formula	symmetry	system	functional	remark	result
film of cubic GaN (110) on orthorhombic RuSb₂ (010)	-	-	ML-r2SCAN+rVV10	this method failed a lab check	interfacial work of separation 1.16 J/m²
Ca (001)/ZnTiO₃ (0001) (ilmenite structure)	-	-	ML-r2SCAN+rVV10	this method failed a lab check	interfacial work of separation 2.45 J/m²
Sc₃Ti₃Pt₂N₂	Pnma	-	ML-r2SCAN+rVV10	-	modulus of rigidity (G) 85 GPa
GdVO4	I41/amd	(100) surface	ML-DFT-r2SCAN	-	E_vac − E_VBM 7.51 eV
amorphous Si62Y38 oxynitride with 20% N	-	-	ML-DFT-r2SCAN	a learned potential made the glass	dielectric constant κ (static) 10.4
film of tetragonal MgTa₂O₆ (101) on cubic AlSb (110)	-	-	ML-r2SCAN+rVV10	this method failed a lab check	interfacial work of separation 0.82 J/m²
ErScO₃	Pnma	vacancy on the oxygen sublattice (VO), growth conditions most conducive to defect formation	ML-r2SCAN with HSE06 band edges	further charges may be stable	formation energy with the Fermi level at midgap -0.40 eV
W₅Ga	P4/mmm	-	ML-DFT-r2SCAN	-	formation energy 0.10 eV atom⁻¹